Values estimated by a neural network for known or invented materials (not first-principles results).

ML-r2SCAN+rVV10 predicts that the (110) facet of braggite (PdPt3S4) has an E_vac − E_VBM of 5.66 eV.
ML-r²SCAN gives a (111)-oriented orthorhombic PbO surface (space group Aem2, #39) an E_vac − E_VBM of 4.78 eV.
ML-r2SCAN+rVV10 predicts that a (100)-oriented monoclinic Zr6Nb2O17 surface (space group C2, #5) has an E_vac − E_VBM of 7.31 eV.
ML-r²SCAN gives a (111)-oriented orthorhombic Hf3SiO2N4 surface (space group Ibca, #73) an E_vac − E_VBM of 5.47 eV.
ML-r2SCAN+rVV10 gives the (103) surface of CuGa3P2Se2 (space group P-4m2) an E_vac − E_VBM of 5.17 eV.
ML-r2SCAN+U gives a (110)-oriented tetragonal AgNiNbO4 surface (space group P4322, #95) an E_vac − E_VBM of 5.79 eV.
ML-r2SCAN+U+rVV10 predicts that a (110)-oriented tetragonal CuAs2O4 surface (space group P42/mbc, #135) has an E_vac − E_VBM of 6.44 eV.
ML-r²SCAN gives a (210)-oriented orthorhombic KBeAs surface (space group Pnma, #62) an E_vac − E_VBM of 3.84 eV.
ML-r²SCAN predicts that the (100) surface of LuAu2ScS4 (space group Pmc21) has an E_vac − E_VBM of 5.94 eV.
ML-r²SCAN predicts that the (001) facet of tetragonal AsO(PO4) (space group P4/nmm, #129) has an E_vac − E_VBM of 9.18 eV.
ML-r²SCAN predicts that a (110)-oriented monoclinic C7H3KN2O6 surface (space group C2/c, #15) has an E_vac − E_VBM of 6.05 eV.
ML-r2SCAN+U predicts that a (010)-oriented monoclinic LaPtO3 surface (space group C2/c, #15) has an E_vac − E_VBM of 4.95 eV.
ML-r2SCAN+rVV10 predicts that a (221)-oriented orthorhombic Rb2LiPO4 surface (space group Cmc21, #36) has an E_vac − E_VBM of 4.30 eV.
ML-r2SCAN+rVV10 gives the (120) surface of Sn3TeSe2 (space group Pnma) an E_vac − E_VBM of 4.64 eV.
ML-r2SCAN+rVV10 gives a (100)-oriented tetragonal Cs2Li2Zn2SnS6 surface (space group I-4m2, #119) an E_vac − E_VBM of 5.51 eV.
ML-r2SCAN+rVV10 predicts that the (102) surface of AgBe2GaS4 (space group I-42m) has an E_vac − E_VBM of 6.15 eV.
ML-r²SCAN gives a (130)-oriented monoclinic HfCNb4O8N4 surface (space group C2/m, #12) an E_vac − E_VBM of 6.33 eV.
ML-r²SCAN predicts that the (100) surface of AlTaO4 (space group I41md) has an E_vac − E_VBM of 7.92 eV.
ML-r²SCAN predicts that a (201)-oriented orthorhombic Ca2RuO4 surface (space group Pbam, #55) has an E_vac − E_VBM of 3.36 eV.
ML-r²SCAN gives a (100)-oriented cubic BaMg(PuO3)2 surface (space group Pa-3, #205) an E_vac − E_VBM of 3.28 eV.
ML-r²SCAN gives a (010)-oriented triclinic LaScB2O6 surface (space group P-1, #2) an E_vac − E_VBM of 6.56 eV.
ML-r²SCAN predicts that a (010)-oriented orthorhombic CaY2O4 surface (space group Pnma, #62) has an E_vac − E_VBM of 5.03 eV.
ML-r²SCAN gives the (130) surface of LaBiO2Se (space group Cmcm) an E_vac − E_VBM of 4.73 eV.
ML-r²SCAN gives a (111)-oriented monoclinic SrB3O4(OH)3 surface (space group P21/c, #14) an E_vac − E_VBM of 6.57 eV.